bilayer HfNBr by ML-r²SCAN+rVV10 (remark: this method failed a lab check) -> work of separation 0.254 J/m²
bilayer FeTe2 by ML-r²SCAN+rVV10 (remark: this method failed a lab check) -> work of separation 0.446 J/m²
bilayer BiCl3 by ML-r²SCAN+rVV10 (remark: this method failed a lab check) -> work of separation 0.192 J/m²
bilayer NiS2 by ML-r²SCAN+rVV10 (remark: this method failed a lab check) -> work of separation 0.448 J/m²